Rough figures, taken from calculations and perturbed at random.

The electron barrier from SiGe into NaCl that approximate r2SCAN+rVV10 with HSE06 band edges assigns to the cubic NaCl(110)/cubic SiGe(110) heterointerface is about 0.91 eV.
For Sb_Si at the a-Ti0.50Si0.50/Si contact (plane 2, site 2, 4 Si neighbours, sample 10), the energy change on segregation from the bulk expected from approximate HSE06 with spin–orbit coupling is -0.58 eV.
Result for the tetragonal BaCu2O2(100)/hexagonal GaN(11-20) heterointerface, approximate r2SCAN+rVV10 with HSE06 band edges level, hole barrier from BaCu2O2 into GaN: -0.16 eV.
The approximate r2SCAN number for the unrelaxed interfacial separation energy per unit area of Al2O3 with a Nb3Zr overlayer (remark: a learned potential made the glass) is about 3.43 J m⁻².
The approximate r2SCAN+rVV10 with HSE06 band edges result for the hole barrier from ZnAl2O4 into Al2O3 of Fd-3m ZnAl2O4(100) on C2/m Al2O3(100) is -2.34 eV.
Here the hole barrier from In0.5Ga0.5As into InP for the In0.5Ga0.5As/InP(001) interface is given by approximate HSE06 as 0.3 eV.
The short answer is that the approximate HSE06 with spin–orbit coupling hole barrier from Si0.9375Ge0.0625 into Si0.75Ge0.25 for Si0.9375Ge0.0625/Si0.75Ge0.25 on Ge(001) is -0.12 eV.
System: a defect pair of C incorporated on the Ga sublattice and Ge incorporated on the Ga sublattice in hexagonal gallium nitride; functional: approximate r2SCAN; minimum computed energy of the pair at 4.5 Å relative to the pair at its shortest separation (total charge +2): about 0.20 eV.
Entry for a film of hexagonal V2AlC(0001) on rhombohedral InF3(0001) (remark: this method failed a lab check: work of separation): approximate r2SCAN+rVV10 work of separation W_sep = 2.61 J m⁻².
With approximate r2SCAN+rVV10, the work of separation W_sep for a film of hexagonal BeO(10-10) on orthorhombic GdAlO3(110) is about 1.8 J m⁻².
Going by approximate HSE06, the (0/-1) level relative to the valence band maximum for N incorporated on the O sublattice in hafnium silicate (I41/amd) should be 2.64 eV.
Property: E(solute at interface) − E(solute in bulk InP); system: a substitutional Se impurity (As or P site) at the In0.5Ga0.5As/InP(001) interface (impurity sheet density 0.72×10¹⁴ cm⁻²); approximate r2SCAN value: about 0.0 eV.
Going by approximate r2SCAN, the solute segregation energy ΔE_seg referenced to a bulk-like site in Ge for Ge on (111) Si with Ga substitution for either Ge or Si at the interface (impurity sheet density 1.95×10¹⁴ cm⁻²) should be 0.1 eV.
